# ML estimates (not simulated directly)

Calculations on the point defect Mg_Ga in AlGaP2 (space group I-42d) with ML-HSE06 hybrid DFT (remark: further charges may be stable) yield a transition level above valence band (+1/0) of 0.01 eV. Calculations on O on Mg's site in MgSi2O5 (space group Pbam) with ML-r2SCAN with HSE06 band edges (remark: further charges may be stable) yield a transition level above valence band (+1/0) of 1.47 eV. Calculations on the point defect Au_S in Tl3SbS3 (space group R3m) with ML-r2SCAN+rVV10 with HSE06 band edges (remark: further charges may be stable) yield a transition level above valence band (+1/0) of 0.81 eV. With ML-HSE06 hybrid DFT, we obtain for the point defect O_P in In4CdP4Se (space group R3m) (remark: further charges may be stable) a transition level above valence band (+1/0) of 1.22 eV. With ML-r2SCAN+rVV10 with HSE06 band edges, we obtain for the point defect H_i in Se (space group R-3) (remark: further charges may be stable) a transition level above valence band (+1/0) of 0.68 eV. Calculations on O on Zn's site in ZnO (space group F-43m) with ML-r2SCAN with HSE06 band edges (remark: further charges may be stable) yield a transition level above valence band (+1/0) of 1.00 eV. With ML-r2SCAN with HSE06 band edges, we obtain for the point defect F_O in In2BaO4 (space group P21/m) (remark: further charges may be stable) a transition level above valence band (+1/0) of 3.69 eV. With ML-r2SCAN with HSE06 band edges, we obtain for the point defect Si_Ga in GaY3S6 (space group Cmc21) (remark: further charges may be stable) a transition level above valence band (+1/0) of 2.77 eV. With ML-r2SCAN with HSE06 band edges, we obtain for the point defect N_Se in RhPSe (space group P213) (remark: further charges may be stable) a transition level above valence band (+1/0) of 0.27 eV. Calculations on P vacancy in BeGeAsP (space group Cc) with ML-r2SCAN with HSE06 band edges (remark: further charges may be stable) yield a transition level above valence band (+1/0) of 0.44 eV. With ML-HSE06 hybrid DFT, we obtain for the point defect P_C in LiB13C2 (space group Imma) (remark: further charges may be stable) a transition level above valence band (+1/0) of 1.34 eV. Calculations on the point defect H_i in IrRhHf2As2 (space group Pm) with ML-r2SCAN with HSE06 band edges (remark: further charges may be stable) yield a transition level above valence band (+1/0) of 0.51 eV. Calculations on the point defect Sc_Al in Al2O3 (space group R-3c) with ML-r2SCAN with HSE06 band edges (remark: further charges may be stable) yield a transition level above valence band (+1/0) of 0.71 eV. Calculations on the point defect I_O in β-TiBa2O4 with ML-HSE06 hybrid DFT (remark: further charges may be stable) yield a transition level above valence band (+1/0) of 4.24 eV. Calculations on the point defect Hf_Ga in GaCuSe2 (space group I-42d) with ML-DD-RSH-CAM (remark: further charges may be stable) yield a transition level above valence band (+1/0) of 1.84 eV. With ML-HSE06 hybrid DFT, we obtain for Mg on Pd's site in LiMnNb9Pd3O26 (space group P21/c) (remark: further charges may be stable) a transition level above valence band (+1/0) of 0.50 eV.